Surrogate-model predictions

P42/nmc ZrO2(100) on Fm-3m PbS(110) | ML-predicted r2SCAN+rVV10 | interface separation energy: 0.74 J/m2
Ni2In3 (0001)/Na2O (111) | ML-predicted r2SCAN+rVV10 (remark: this method failed a lab check: work of separation) | interface separation energy: 0.54 J/m2